Within ML-r2SCAN+rVV10, the NiAl(110)/Ta-terminated TaN(10−11) (tungsten carbide structure) interface (remark: this method failed a lab check) is found to have a work of separation of 3.60 J m⁻².
Within ML-r2SCAN+rVV10, the CuZn(110)/C(110) (diamond structure) interface (remark: this method failed a lab check) is found to have a work of separation of 3.29 J m⁻².
Within ML-r2SCAN+rVV10, the Pd(001)/Nb2C(01−12) (anti-CdI2 structure) interface (remark: this method failed a lab check) is found to have a work of separation of 4.38 J m⁻².
Within ML-r2SCAN+rVV10, the Na(110)/VN(001) (rock salt structure) interface (remark: this method failed a lab check) is found to have a work of separation of 0.88 J m⁻².
the Ir(111)/LiF(110) (rock salt structure) interface was studied in ML-r2SCAN+rVV10 (remark: this method failed a lab check), where its work of separation equals 0.59 J m⁻².
Au(111) on KBr(110) (rock salt structure) was studied in ML-r2SCAN+rVV10 (remark: this method failed a lab check), where its work of separation equals 0.44 J m⁻².
the Cr(110)/B-terminated AlB2(10−14) (aluminium diboride structure) interface was studied in ML-r2SCAN+rVV10 (remark: this method failed a lab check), where its work of separation equals 3.77 J m⁻².
Within ML-r2SCAN+rVV10, V(110) on ZnWO4(010) (wolframite structure) (remark: this method failed a lab check) is found to have a work of separation of 2.58 J m⁻².
the Li(110)/C-terminated MoC(0001) (tungsten carbide structure) interface was studied in ML-r2SCAN+rVV10 (remark: this method failed a lab check), where its work of separation equals 4.07 J m⁻².
the Bi(0001)/ZrO2(001) (tetragonal zirconia structure) interface was studied in ML-r2SCAN+rVV10 (remark: this method failed a lab check), where its work of separation equals 0.35 J m⁻².
the Rh(111)/ZrO2(−111) (baddeleyite structure) interface was studied in ML-r2SCAN+rVV10 (remark: this method failed a lab check), where its work of separation equals 1.49 J m⁻².
Within ML-r2SCAN+rVV10, the Rh(111)/BaO(001) (rock salt structure) interface (remark: this method failed a lab check) is found to have a work of separation of 1.07 J m⁻².
Within ML-r2SCAN+rVV10, Hf(0001) on Al-ended LiAlO2(101) (γ-LiAlO2 structure) (remark: this method failed a lab check) is found to have a work of separation of 2.44 J m⁻².
Within ML-r2SCAN+rVV10, the TiAl(101)/LiF(110) (rock salt structure) interface (remark: this method failed a lab check) is found to have a work of separation of 0.68 J m⁻².
Within ML-r2SCAN+rVV10, the Mo(110)/C(111) (diamond structure) interface (remark: this method failed a lab check) is found to have a work of separation of 2.91 J m⁻².
Within ML-r2SCAN+rVV10, the Pb(111)/TaN(001) (rock salt structure) interface (remark: this method failed a lab check) is found to have a work of separation of 1.30 J m⁻².